Estimated by a model fitted to DFT

Hf0.5Zr0.5O2 in hafnia's polar orthorhombic form, with Hf and Zr in alternate (001) planes, C on O's site next to Li on Hf's site by ML-HSE06 (remark: shallow levels aren't counted) => CBM-referenced depth of ε(+1/0) 1.84 eV
wurtzite ZnO, Cu on Zn's site next to interstitial N by ML-predicted HSE06 (remark: shallow levels aren't counted) => energy of the +1/0 transition below the conduction band bottom 1.42 eV
h-BN [P63/mmc], Be-on-B substitution adjacent to Ag on the B sublattice by surrogate HSE06 (remark: shallow levels aren't counted) => transition level below conduction band (0/-1) 4.03 eV
monoclinic HfO2 [P21/c], Ag on Hf's site next to Re on Hf's site by estimated HSE06 (remark: shallow levels aren't counted) => -3/-4 thermodynamic level below the CBM 0.22 eV
wurtzite GaN, S replacing a N atom next to an extra, interstitial C atom by ML-HSE06 (remark: shallow levels aren't counted) => +3/+2 thermodynamic level below the CBM 2.53 eV
wurtzite AlN, nearest-neighbor pair of titanium replacing an aluminum atom and a sodium atom occupying an aluminum site by estimated HSE06 (remark: shallow levels aren't counted) => energy of the -1/-2 transition below the conduction band bottom 0.88 eV
zinc-blende InP, interstitial Cr atom and one Se atom in place of a host P atom on neighbouring sites by ML-predicted HSE06 (remark: shallow levels aren't counted) => distance of the +3/+2 level below the conduction band 1.32 eV
beta-Ga2O3 [C2/m], single H interstitial with the Ti-on-Ga substitution as its nearest neighbour by estimated HSE06 (remark: shallow levels aren't counted) => +2/+1 thermodynamic level below the CBM 1.06 eV
α-Al2O3, nearest-neighbor pair of strontium substituting for aluminum and fluorine at an oxygen site by ML-HSE06 (remark: shallow levels aren't counted) => CBM-referenced depth of ε(0/-2) 0.51 eV
zinc-blende ZnSe, F occupying one Se site paired with Lu on the Zn sublattice at nearest-neighbour distance by ML-predicted HSE06 (remark: shallow levels aren't counted) => CBM-referenced depth of ε(+2/0) 0.72 eV
low quartz (SiO2), F replacing an O atom next to a Na_i interstitial by ML-HSE06 (remark: shallow levels aren't counted) => 0/-2 thermodynamic level below the CBM 0.19 eV
zinc-blende CdTe, complex of bromine at a tellurium site and gallium replacing a cadmium atom by estimated HSE06 (remark: shallow levels aren't counted) => +2/0 thermodynamic level below the CBM 0.14 eV
zinc-blende GaSb [F-43m], first-neighbour pair formed by the Mg-on-Ga substitution and the Ga vacancy by ML-estimated HSE06 (remark: shallow levels aren't counted) => energy of the -2/-3 transition below the conduction band bottom 0.23 eV
4H-carborundum, vanadium-on-silicon substitution adjacent to a vanadium-on-silicon substitution by ML-estimated HSE06 (remark: shallow levels aren't counted) => transition level ε(0/-1) measured down from the CBM 1.11 eV
bixbyite In2O3, La atom occupying an In site beside substitutional Ca on the In sublattice by ML-predicted HSE06 (remark: shallow levels aren't counted) => ε(0/-1) measured down from the conduction band edge 1.69 eV
hexagonal La2O3 [P-3m1], Re at a site normally held by La as a nearest neighbour of the N_i defect by surrogate HSE06 (remark: shallow levels aren't counted) => distance of the -2/-3 level below the conduction band 0.54 eV